Approximate values from a learned model (not calculations).

NaNiI3 in Cmc21
functional: ML-HSE06+D3
predicted energy band gap: 2.53 eV

HfMnBi2S6 in C2/m
functional: ML-DD-r²SCANH with spin-orbit coupling
predicted energy band gap: 1.63 eV